Approximate values from a learned model for known or invented materials.

According to ML-r²SCAN, LaPt<sub>5</sub> on an InGaAs<sub>2</sub> (001) substrate has an interface energy of 0.36 J m⁻².
At the ML-r²SCAN level, CrB on an InGaP<sub>2</sub> (110) substrate shows an interface energy of 1.91 J m⁻².
According to ML-r²SCAN, MoN on an AlP (001) substrate has an interface energy of -2.67 J m⁻².
According to ML-r²SCAN, Ru<sub>2</sub>Si on a 4H-SiC (000-1) substrate has an interface energy of 1.46 J m⁻².
According to ML-r²SCAN, NbGa<sub>3</sub> on an InP (001) substrate has an interface energy of 0.93 J m⁻².
According to ML-r²SCAN, NbAu<sub>2</sub> on a ZnO (000-1) substrate has an interface energy of 0.00 J m⁻².
At the ML-r²SCAN level, Lu5Si3 on Si(001), with segregated S shows an interface energy of 0.32 J m⁻².
According to ML-r²SCAN, PtGe<sub>2</sub> on a CdS (000-1) substrate has an interface energy of 0.77 J m⁻².